Estimates from a network trained on simulations for materials that may not exist (not calculations)

Ba2PtAu3Sn4 in P-4m2, No. 115 by ML-DFT-r2SCAN => E_form -0.68 eV atom⁻¹
cubic CsCl(110) on a monoclinic Ba3As14(010) substrate by ML-r²SCAN+rVV10 (remark: this method failed a lab check) => work of separation W_sep 0.26 J/m2
RhCo2Ge3 in R-3c, No. 167 by ML-DFT-r2SCAN => estimated bandgap 0.00 eV
Al0.6875Ga0.3125As0.75P0.25–In0.125Ga0.875As heterointerface, (001) orientation, at the in-plane lattice constant of InP by ML-HSE06 + SOC (remark: this method failed a lab check) => conduction band offset ΔEc (positive if lower in Al0.6875Ga0.3125As0.75P0.25) -0.45 eV
La9AlSn2 in P4/mmm, No. 123, (111) surface by ML-DFT-r2SCAN => E_vac − EF 2.97 eV
HfScRu2 in Fm-3m, No. 225, (331) surface by ML-DFT-r2SCAN => E_vac − EF 3.88 eV
F-43m TiPtGe(100) on C2/c Ta2O5(100) by ML-r²SCAN+rVV10 with HSE06 band edges => valence band offset ΔEv (positive if lower in Ta2O5) 3.84 eV
NaTlReF6 in P-31c, No. 163 by ML-r²SCAN+rVV10 => me* 17.3 m_0
vanadyl arsenate (VO(AsO4)) in P4/n, No. 85, O-site B (B_O) by ML-r²SCAN with HSE06 band edges (remark: further charges may be stable) => donor level (+/0) above Ev 2.44 eV
amorphous SiO2/HfO2 gate stack with 3.6×10¹⁴ cations/cm² in its ZnO_x dipole layer by ML-DFT-r2SCAN (remark: a learned potential made the glass; this method failed a lab check; the HfO2 is largely crystalline) => change in threshold voltage -0.343 V
Pm3CO2 in C2/c by ML-DFT-r2SCAN => B0 138 GPa
Ag3PbSe4 in Pmn21 by ML-G0W0 from HSE06 with spin-orbit coupling => estimated bandgap 0.13 eV
C24H24Cl6Sb in P-1, No. 2 by ML-r²SCAN+rVV10 => E_form -0.17 eV atom⁻¹
Sr2Ge3O8 in C2/m, No. 12, native Ge interstitial (Ge_i), in the growth limit that most favours this defect by ML-r²SCAN with HSE06 band edges (remark: further charges may be stable) => formation energy ΔEf with the Fermi level at the center of the bandgap 2.17 eV
BiSbF8 in P2_1/m, No. 11 by ML-DFT-HSE06 => electronic contribution to the dielectric constant 2.40
PdSn4/GaN(0001) Schottky contact by ML-DFT-r2SCAN => energy per unit interface area 1.25 J/m2
R-3m Ba3P2O8(0001) on F-43m ZnS(110) by ML-r²SCAN+rVV10 (remark: this method failed a lab check) => work of separation W_sep 0.23 J/m2
Pm-3m CoAl(110) on Pnma YAlO3(001) by ML-r²SCAN+rVV10 with HSE06 band edges (remark: this method failed a lab check) => n-SBH 3.31 eV
crystalline PtRu on top of a-ZrO2 by ML-DFT-r2SCAN (remark: a learned potential made the glass) => unrelaxed work of separation 1.59 J/m2
Cd/ZnO(000-1) Schottky contact by ML-DFT-r2SCAN => energy per unit interface area 0.68 J/m2
amorphous B36Ge34Nb19Ti11 oxide by ML-r²SCAN with HSE06's shift (remark: a learned potential made the glass; this method failed a lab check) => estimated Eg (Tauc) 4.70 eV
YBiAuS6 in P2_1/c, No. 14 by ML-DFT-HSE06 => estimated bandgap 0.90 eV
cubic ScS(100) on monoclinic La2SiO5(010) by ML-r²SCAN+rVV10 with HSE06 band edges (remark: this method failed a lab check) => n-SBH 1.35 eV
TlGeO3F in P-6, No. 174 by ML-DFT-r2SCAN => ε_elec from r2SCAN 4.11